Estimates, from a fitted model

For each compound: ML-estimated characteristic Debye temperature [kelvin]; ML-estimated thermal conductivity [W/(m K)]; ML-estimated bulk modulus [gigapascals]; ML-estimated average atomic volume [Å³ per atom]
YMo$_{2}$Ga$_{2}$C is 370, 14, 150, 15.81
Ca$_{0.4}$Sr$_{0.6}$Pd$_{3}$P is 230, 15, 110, 17.31
YNi$_{0.2}$Pt$_{1.8}$Ge$_{2}$ is 210, 13, 150, 17.81
Sr$_{0.8}$Ba$_{0.2}$Cu$_{2}$As$_{2}$ is 250, 12, 63, 19.50
cubic GdP$_{12}$Rh$_{4}$ (Im$\bar{3}$) is 490, 7.3, 160, 15.65
Ti$_{2}$Ag$_{3}$C is 310, 12, 130, 14.96
LaPPt is 260, 6.0, 120, 21.0
LuCu$_{2}$Te is 210, 20, 80, 18.50
Cr$_{2}$Co$_{3}$Te$_{2}$ is 280, 2.6, 90, 15.75
FePd$_{0.97}$Pt$_{0.03}$ is 340, 77, 180, 13.62
Ga6Sb is 240, 17, 52, 22.1
La$_{0.2}$Gd$_{1.8}$Au is 160, 4.0, 60, 27.2
CoK8C4O7 is 290, 1.6, 32, 19.18
TaFe$_{0.984}$Te$_{3}$Rh$_{0.246}$ is 180, 1.3, 38, 24.5
VCr$_{2}$ is 530, 41, 220, 12.64
Hf0.05Ti0.95C0.9 is 870, 35, 240, 10.80
CrSiSe3 is 260, 2.0, 42, 22.0
V$_{0.9}$Re$_{0.1}$ is 390, 25, 190, 13.85
LiPt$_{2}$Sb is 190, 25, 140, 15.61
BAlCu$_{2}$ is 460, 63, 140, 11.24
TiAg2P2O8 is 360, 1.2, 76, 12.46
SrPtP is 260, 11, 100, 21.8
LaNi$_{2}$SnP is 330, 18, 110, 17.70
Pd$_{17}$S$_{15}$ is 300, 7.5, 120, 16.93